{"formula": "ZrO2 with a Ni3Co overlayer", "xc": "ML-r²SCAN", "remark": "a learned potential made the glass", "unrelaxed work of separation [J/m²]": 1.95}
{"formula": "As2O3", "sg": "Pccn", "case": "nitrogen atom occupying an oxygen lattice site", "xc": "ML-r2SCAN with HSE06 band edges", "remark": "further charges may be stable", "transition level above valence band (0/-1) [eV]": 1.12}